# Machine-learning estimates

ZrSc$_{3}$C$_{4}$ (space group Cmmm, no. 65)
functional: ML-GGA-PBEsol
G: 114 GPa